Estimates for ideal, clean interfaces

Crystal, Theory, Remark, Work of separation [J/m²]
YZn (100)/TaN (112̄0) (P6̄m2), ML-estimated r2SCAN+rVV10, -, 3.26
Pm-3m TiRu(100) on C2/m TiO(20-1), ML-estimated r2SCAN+rVV10, -, 5.04
CoAl (110)/Ta₂O₅ (110) (B-type pentoxide type) interface, ML-estimated r2SCAN+rVV10, this method failed a lab check: a work of adhesion's change between two substrates, 1.34
Pd (111)/N-ended Ta₂N (1̄21̄1) (ε-Fe2N type) interface, ML-estimated r2SCAN+rVV10, "this method has passed no lab check, and failed one on pairs that react", 3.92
CaP (101̄0)/AlP (110), ML-estimated r2SCAN+rVV10, -, 1.24
SiTe₂ (101̄0)/MgSe (100), ML-estimated r2SCAN+rVV10, this method failed a lab check: work of separation, 0.19
Pm-3m TbHg(111) on P4/mmm TiAl(001), ML-estimated r2SCAN+rVV10, -, 3.03
CuGaO₂ (011̄2)/CsGeI₃ (112̄0), ML-estimated r2SCAN+rVV10, -, 0.35
Sb(0001) on TiSi(001) (FeB structure), ML-estimated r2SCAN+rVV10, "this method has passed no lab check, and failed one on pairs that react", 1.02
P42/mnm TaO2(100) on P-31c Ti3O(0001), ML-estimated r2SCAN+rVV10, -, 4.1
ThN (111)/ZnF₂ (101), ML-estimated r2SCAN+rVV10, this method failed a lab check: work of separation, 3.32
I4/mmm Sr4As2O(001) on P3121 GeO2(10-11), ML-estimated r2SCAN+rVV10, -, 1.68
Pm-3m MgAu(111) on Pm-3m Cu3Au(111), ML-estimated r2SCAN+rVV10, -, 2.33
Fm-3m Co(110) on Ama2 Sr2GeSe4(010), ML-estimated r2SCAN+rVV10, this method failed a lab check: work of separation, 1.62
Cmcm Pd3Te2(110) on Pnma BaH2(001), ML-estimated r2SCAN+rVV10, this method failed a lab check: work of separation, 1.55
Cu (110)/AgCl (110), ML-estimated r2SCAN+rVV10, this method failed a lab check: work of separation, 1.74
Pnma YF3(010) on Imma SiB3(010), ML-estimated r2SCAN+rVV10, -, 0.58
Cu₂CdSiSe₄ (010)/InS (010), ML-estimated r2SCAN+rVV10, -, 0.34
BaMoO₃ (111)/Mo₃Al₂C (100), ML-estimated r2SCAN+rVV10, -, 3.38
Mo₂C (101)/Ni (100), ML-estimated r2SCAN+rVV10, -, 4.26
Ta₂B (211)/NiSb (101̄1), ML-estimated r2SCAN+rVV10, -, 3.62
YSi (010)/CuAl (001), ML-estimated r2SCAN+rVV10, -, 2.63
Fm-3m La(100) on R-3c LaAlO3(01-12), ML-estimated r2SCAN+rVV10, this method failed a lab check: work of separation, 1.48
WSi₂ (101)/ZrSi₂ (021), ML-estimated r2SCAN+rVV10, -, 2.78